Estimates, from a fitted model

Columns: ML-estimated shear modulus [GPa]; ML-estimated melting point [K]; ML-estimated highest optical phonon frequency [cm⁻¹]
Cu-Rh compound Cu2Rh | 62, 1375, 246
Ti0.97Mo0.03C0.98 | 193, 3267, 593
Pb-Sn compound Pb0.02Sn0.98 | 18.7, 480, 141
Cs2SrB2H10 | 8.3, 876, 2334
V2NiGe3 | 89, 1383, 332
W-Re compound W0.89Re0.11 | 163, 3357, 238
CaIr0.18Pt0.82O3 (calcium iridium platinum oxide) | 63, 1667, 668
In0.6953Ga0.2318Te (indium gallium telluride) | 15.8, 963, 186
Tb0.4Gd0.6Co1.71As2 (terbium gadolinium cobalt arsenide) | 60, 1584, 288
C4H11NI2 | 5.1, 398, 3424
Ni2SO3 | 60, 1461, 826
SrTePdS6 | 16.6, 900, 406
NbAuS (niobium gold sulfide) | 44.9, 1454, 384
Ba0.65K0.35Fe2As2 | 34.9, 1510, 282
cubic Co0.9SiRu0.1 (space group P213) | 109, 1597, 451
orthorhombic Al2PbS4 (aluminum lead sulfide) (space group Pnma) | 21.6, 1295, 516